# ML estimates for possibly hypothetical materials (not simulated directly)

Calculations on a-Zr-Y-Sr-La-O (cation ratio Zr:Y:Sr:La = 59:17:13:11) with ML-r2SCAN+rVV10 (remark: a learned potential made the glass) yield a per-atom formation energy of -3.68 eV/atom.
Calculations on amorphous Sn41In39Ga20 oxide with ML-r2SCAN+rVV10 (remark: a learned potential made the glass) yield a per-atom formation energy of -1.81 eV/atom.
With ML-r2SCAN+rVV10, we obtain for a-Hf<sub>22.1</sub>Y<sub>9.4</sub>Si<sub>4.7</sub>O<sub>55.4</sub>N<sub>8.3</sub> (remark: a learned potential made the glass) a per-atom formation energy of -3.40 eV/atom.
Calculations on a-Nb-Ge-Ti-Sn-O (cation ratio Nb:Ge:Ti:Sn = 65:19:12:4) with ML-r2SCAN+rVV10 (remark: a learned potential made the glass) yield a per-atom formation energy of -2.66 eV/atom.
Calculations on iron-scandium-boron metallic glass (85 at.% Fe, 8 at.% Sc and 7 at.% B) with ML-r²SCAN (remark: a learned potential made the glass) yield a per-atom formation energy of 0.07 eV/atom.
Calculations on amorphous In68Ag28Sn4 oxide with ML-r2SCAN+rVV10 (remark: a learned potential made the glass) yield a per-atom formation energy of -1.51 eV/atom.
With ML-r2SCAN+rVV10, we obtain for amorphous Ti/Ta-doped Al<sub>2</sub>O<sub>3</sub> (15 cation % Ti and 5 cation % Ta) (remark: a learned potential made the glass) a per-atom formation energy of -3.23 eV/atom.
Calculations on amorphous gallium-antimony-tellurium (22 at.% Ga, 23 at.% Sb and 55 at.% Te) with ML-r2SCAN+rVV10 (remark: a learned potential made the glass) yield a per-atom formation energy of -0.14 eV/atom.
Calculations on amorphous Hf58Lu42 oxynitride with 39% N with ML-r2SCAN+rVV10 (remark: a learned potential made the glass) yield a per-atom formation energy of -2.93 eV/atom.
Calculations on amorphous tin-germanium-selenium (3 at.% Sn, 6 at.% Ge and 91 at.% Se) with ML-r2SCAN+rVV10 (remark: a learned potential made the glass) yield a per-atom formation energy of 0.01 eV/atom.
With ML-r2SCAN+rVV10, we obtain for amorphous In18Zr47Ge35 (remark: a learned potential made the glass) a per-atom formation energy of -0.46 eV/atom.
Calculations on amorphous Ta64Pd36 oxide with ML-r2SCAN+rVV10 (remark: a learned potential made the glass) yield a per-atom formation energy of -2.48 eV/atom.